Surrogate-model predictions

Q: What does ML-r²SCAN give for V_Sc-mediated Fe_Sc diffusion in bixbyite scandium oxide (charge state -2)?
A: The migration barrier is 2.48 eV.

Q: What does estimated r²SCAN give for W_i diffusion in gallium phosphide (GaP) (charge state +2)?
A: The migration barrier is 1.43 eV.